ML-r2SCAN meta-GGA gives orthorhombic Ru2Ge3 (temperature: 300) a κ_L (avg., isotopically pure, 300 K, r2SCAN-BTE) of 2.95 W/(m K).
ML-r2SCAN with HSE06 band edges predicts that a film of Ta2B on α-Ga2O3 (11-20) (remark: this method failed a lab check) has an n-SBH of 0.25 eV.
ML-r2SCAN meta-GGA gives orthorhombic InIrS3 (Pnma) a CBM effective mass of 0.95 mₑ.
ML-r2SCAN with HSE06 band edges gives a film of LaZn5 on diamond (001) (remark: this method failed a lab check) an n-SBH of 4.39 eV.